Surrogate-model predictions

gallium arsenide (GaAs), diffusion of the Ta_Ga-Vac_Ga complex, singly negative
functional: ML-predicted r²SCAN
migration barrier: 2.02 eV

indium oxide (In₂O₃) [#206], migration of the gallium interstitial, bixbyite, singly positive
functional: ML-predicted r²SCAN
migration barrier: 1.09 eV